Within ML-r2SCAN with HSE06's shift, non-crystalline In45Te24S31 (at.%) (remark: a learned potential made the glass; this method failed a lab check) is found to have an estimated Tauc bandgap Eg of 0.94 eV. Within ML-r2SCAN with HSE06's shift, non-crystalline (TeO2)0.851(Nb2O5)0.126(Ta2O5)0.023 (remark: a learned potential made the glass; this method failed a lab check) is found to have an estimated Tauc bandgap Eg of 3.57 eV. amorphous Mg65W15Zn13In7 oxide was studied in ML-r2SCAN with HSE06's shift (remark: a learned potential made the glass; this method failed a lab check), where its estimated Tauc bandgap Eg equals 4.15 eV. non-crystalline (HfO2)0.97(SiO2)0.03 was studied in ML-r2SCAN with HSE06's shift (remark: a learned potential made the glass; this method failed a lab check), where its estimated Tauc bandgap Eg equals 5.50 eV. non-crystalline (TiO2)0.901(Ta2O5)0.099 was studied in ML-r2SCAN with HSE06's shift (remark: a learned potential made the glass; this method failed a lab check), where its estimated Tauc bandgap Eg equals 4.07 eV. Within ML-r2SCAN with HSE06's shift, non-crystalline (Al2O3)0.418(BaO)0.34(TiO2)0.142(MgO)0.099 (remark: a learned potential made the glass; this method failed a lab check) is found to have an estimated Tauc bandgap Eg of 4.83 eV. non-crystalline (TiO2)0.857(Nb2O5)0.143 was studied in ML-r2SCAN with HSE06's shift (remark: a learned potential made the glass; this method failed a lab check), where its estimated Tauc bandgap Eg equals 4.03 eV. Within ML-r2SCAN with HSE06's shift, amorphous Mg28Ge62Te10 (remark: a learned potential made the glass; this method failed a lab check) is found to have an estimated Tauc bandgap Eg of 0.94 eV.